Values estimated by a neural network (not calculations)

InCu2BSe4 (space group I-4), Cr_B, at the chemical potential limit most favorable to the defect; ML-r2SCAN with HSE06 band edges (remark: further charges may be stable); formation energy with Fermi level in mid gap: 1.1 eV
HfGa4O8 (space group C2/m), Hf_i, at the chemical potential limit most favorable to the defect; ML-r2SCAN with HSE06 band edges (remark: further charges may be stable); formation energy with Fermi level in mid gap: 0.1 eV
SnZn2SiP4 (space group I-4), Sn_Si, at the chemical potential limit most favorable to the defect; ML-r2SCAN with HSE06 band edges (remark: further charges may be stable); formation energy with Fermi level in mid gap: 0.2 eV
NpNa4O5 (space group I4/m), Na_O, at the chemical potential limit most favorable to the defect; ML-r2SCAN with HSE06 band edges (remark: further charges may be stable); formation energy with Fermi level in mid gap: 1.9 eV
Nb7TaLi8O24 (space group R3), W_Ta; an ML model of the study of a defect (r2SCAN, against HSE06's band edges) (remark: further charges may be stable); defect's formation energy in mid-gap, under the growth that favours it: -1.1 eV
Zr2Ba3O7 (space group I4/mmm), Ni_Zr, at the chemical potential limit most favorable to the defect; ML-r2SCAN with HSE06 band edges (remark: further charges may be stable); formation energy with Fermi level in mid gap: 0.2 eV
Ni3CaO6 (space group P6_322), Sr_Ca; an ML model of the study of a defect (r2SCAN+rVV10, against HSE06's band edges) (remark: further charges may be stable); defect's formation energy in mid-gap, under the growth that favours it: 0.3 eV
BaTe (space group Fm-3m), interstitial F, in the growth that favours it most; ML-r2SCAN+rVV10 with HSE06 band edges (remark: further charges may be stable); formation energy with Fermi level in mid gap: 0.9 eV
MgZnSi2N4 (space group Pc), interstitial Zn, in the growth that favours it most; ML-r2SCAN with HSE06 band edges (remark: further charges may be stable); formation energy with Fermi level in mid gap: 4.9 eV
Ga6Ca5O14 (space group Cmc2_1), La_Ca, at the chemical potential limit most favorable to the defect; ML-r2SCAN with HSE06 band edges (remark: further charges may be stable); formation energy with Fermi level in mid gap: -1.0 eV
α-Zr2N2S, V_N, at the chemical potential limit most favorable to the defect; ML-r2SCAN with HSE06 band edges (remark: further charges may be stable); formation energy with Fermi level in mid gap: -0.2 eV
magnesium metatitanate (space group R-3), Ga_Mg, at the chemical potential limit most favorable to the defect; ML-r2SCAN with HSE06 band edges (remark: further charges may be stable); formation energy with Fermi level in mid gap: -1.0 eV
YGG (space group Ia-3d), Cs_i; an ML model of the study of a defect (r2SCAN, against HSE06's band edges, with one trapped carrier's self-interaction removed) (remark: further charges may be stable); defect's formation energy in mid-gap, under the growth that favours it: 6.5 eV
LaCOB (space group Cm), Si_B, at the chemical potential limit most favorable to the defect; ML-r2SCAN with HSE06 band edges (remark: further charges may be stable); formation energy with Fermi level in mid gap: 0.8 eV
AgBiTeSe (space group Pnma), N on Se's site; an ML model of the study of a defect (r2SCAN, against HSE06's band edges) (remark: further charges may be stable); defect's formation energy in mid-gap, under the growth that favours it: 3.2 eV
BeHgSe2 (space group Pmc21), In on Be's site, in the growth that favours it most; ML-r2SCAN with HSE06 band edges (remark: further charges may be stable); formation energy with Fermi level in mid gap: 0.2 eV